Output of a DFT surrogate for possibly hypothetical materials (not calculations):

P6_3/mmc tungsten diselenide (0001)/P-3m1 MgO2H2(0001) stack by ML-r2SCAN+rVV10 with HSE06 band edges → barrier height for holes going from WSe2 to MgO2H2 0.68 eV
H3BN2 (Ibam) by ML-HSE → optical permittivity ε_opt 2.74